Surrogate-model predictions

a film of half-Heusler YPtSb(100) on rhombohedral LiRhO₂(101̄4) was studied in ML-r2SCAN+rVV10, where its work of interfacial separation equals 1.85 J/m2.
a film of α-W(100) on rhombohedral RbNdS₂(101̄1) was studied in ML-r2SCAN+rVV10 (remark: this method failed a lab check: work of separation), where its work of interfacial separation equals 1.11 J/m2.
Within ML-r2SCAN+rVV10, Au(111) on W₂B(101) (remark: this method has passed no lab check, and failed one on pairs that react) is found to have a work of separation (WoS) of 3.27 J/m2.
Within ML-r2SCAN+rVV10, a film of mullite-type Bi₂Al₄O₉(100) on cubic La₂O₃(110) is found to have a work of interfacial separation of 1.23 J/m2.